Machine-learning estimates, not calculations

Chlorine replacing a silicon atom next to an extra, interstitial copper atom in 4H-SiC in P63mc was studied in surrogate HSE06, where its energy gain upon Cl_Si(+1) + Cu_i(+1) → Cl_Si–Cu_i(+2) equals 0.56 eV.
Within ML-HSE06, a complex of In substituting for Si and interstitial Cl at nearest-neighbour separation in diamond cubic Si in Fd-3m is found to have an energy gain upon In_Si(-1) + Cl_i(+1) → In_Si–Cl_i(0) of 0.73 eV.
Within ML-estimated HSE06, the Sc_Hf-Si_Hf pair in monoclinic HfO2 in P21/c is found to have a charge-neutral pair binding energy of 0.68 eV.
A single N atom replacing O with substitutional Zn on the Ga site as its nearest neighbour in crystalline InGaZnO4, with Ga and Zn ordered in rows was studied in estimated HSE06, where its binding energy (positive if they attract) (N_O(+4) + Zn_Ga(-1) → N_O–Zn_Ga(+3)) equals 2.24 eV.
Within surrogate HSE06, the Li_i defect paired with one Ti atom in place of a host Ga atom at nearest-neighbour distance in β-Ga2O3 is found to have a binding energy, neutral complex from neutral partners of 0.03 eV.
A complex of arsenic at a gallium site and an extra, interstitial lithium atom in cubic GaAs was studied in ML-HSE06, where its charge-conserving binding energy for As_Ga(0) + Li_i(+1) + 2 e⁻ → As_Ga–Li_i(-1) equals 0.37 eV.
An As_Zr substitution next to C on the O site in monoclinic ZrO2 in P21/c was studied in ML-estimated HSE06, where its complex binding energy for total charge -1 equals 2.46 eV.
Within estimated HSE06, the Ta_Ti-O_i complex in anatase TiO2 is found to have a pair binding energy (Ta_Ti(+1) + O_i(+1) → Ta_Ti–O_i(+2)) of -0.13 eV.
Ti on Hf's site next to Zn on Zr's site in HfZrO4 in Pc (an ordered alloy) was studied in estimated HSE06, where its binding energy of the complex formed via Ti_Hf(+1) + Zn_Zr(+1) → Ti_Hf–Zn_Zr(+2) equals 0.33 eV.
Within ML-HSE06, a complex of Ca at an Al site and a Mn atom at an interstitial site in alpha-Al2O3 is found to have an energy gain upon Ca_Al(-1) + Mn_i(+2) → Ca_Al–Mn_i(+1) of 1.17 eV.
Si at a site normally held by Sb and substitutional Sn on the Ga site side by side in zinc-blende GaSb was studied in ML-HSE06, where its pair binding energy (Si_Sb(-1) + Sn_Ga(+1) → Si_Sb–Sn_Ga(0)) equals 0.38 eV.
Cl on Se's site next to Te on Se's site in zinc-blende ZnSe was studied in estimated HSE06, where its neutral binding energy equals 0.11 eV.
Within estimated HSE06, Al on Mo's site next to Ga on Mo's site in 2H-MoS2 in P63/mmc is found to have a binding energy of the -3 complex of -0.28 eV.
Within ML-HSE06, a Li_i interstitial beside interstitial Cr in α-quartz SiO2 is found to have a stabilization energy of the pair in Cr_i(0) + Li_i(-1) → Cr_i–Li_i(-1) of 1.15 eV.
Within surrogate HSE06, Te on O's site next to interstitial H in litharge-type SnO is found to have a binding energy (attraction positive) for Te_O(0) + H_i(+1) → Te_O–H_i(+1) of 0.2 eV.
The nearest-neighbour pair of a single B atom replacing N and Cu at an interstitial site in bulk hexagonal BN was studied in ML-estimated HSE06, where its energy lowering upon pairing, B_N(0) + Cu_i(+1) → B_N–Cu_i(+1) equals 1.57 eV.